1. AlNbO4(110)/AgInSe2(110) heterojunction: ML-r²SCAN+rVV10 with HSE06 band edges valence band offset of AlNbO4 with respect to AgInSe2 -2.70 eV
2. Ba3P2O8(0001)/MgBe2N2(0001) heterojunction: ML-r²SCAN+rVV10 with HSE06 band edges valence band offset of Ba3P2O8 with respect to MgBe2N2 -2.58 eV
3. P6322 CaTa4O11(10-12) on Fm-3m PbF2(110), fit 2: ML-r²SCAN+rVV10 with HSE06 band edges valence band offset of CaTa4O11 with respect to PbF2 0.37 eV
4. Amm2 BaTiO3(010) on P63/mmc MoTe2(0001): ML-r²SCAN+rVV10 with HSE06 band edges valence band offset of BaTiO3 with respect to MoTe2 -1.98 eV